A fitted model's guesses for possibly hypothetical materials (not simulated directly).

Formula; Space group; Functional; Electron Fröhlich coupling constant
Y3Rb2BO4N2; P63/mmc; ML-r²SCAN; 2.17
Hg4ZnS5; R3m; ML-r²SCAN; 0.293
CdNa2Cl4; Pbam; ML-r²SCAN; 3.37
Mg4P6ON12; I-43m; ML-r²SCAN; 1.30
Ho2Te5O13; P-1; ML-r2SCAN+rVV10 and r2SCAN; 3.48
MoGaInO6; P321; ML-r²SCAN; 2.48
AlAgSeS; Cc; ML-r²SCAN; 0.48
Be3ZnCsF9; P-6c2; ML-r²SCAN; 4.5
BeCN2; I-42d; ML-r²SCAN; 1.50
Rb2Al2Si3S10; Fdd2; ML-r²SCAN; 3.9
NiVMgLi5As4; Ccc2; ML-r2SCAN+rVV10 and r2SCAN; 0.65
Mn2MgSiSe6; P-1; ML-r²SCAN; 0.92
SnGa4Sb2Se; I-42m; ML-r2SCAN+rVV10 and r2SCAN; 0.040
Ba2Ge3O8; R3m; ML-r²SCAN; 2.31
K3SiSe3; C2/m; ML-r2SCAN+rVV10 and r2SCAN; 2.67
In2ZnTe2S2; C2; ML-r2SCAN+rVV10 and r2SCAN; 0.41
Cd3MgCa6Sr2N8; Cmc21; ML-r²SCAN; 0.88
Cr2MgSr5Ge2O12; P212121; ML-r²SCAN; 3.07
Mo2ErLiO8; P2/c; ML-r²SCAN; 6.0
Cr2Al4Mn3O12; P-3; ML-r²SCAN; 3.20
LiPO4; C2/c; ML-r²SCAN; 5.9
Rb2PbZr3O8; R3m; ML-r²SCAN; 4.5
BaAu3GaS4; Pnna; ML-r2SCAN+rVV10 and r2SCAN; 1.19
MgBaSrSi2O7; P21; ML-r²SCAN; 2.72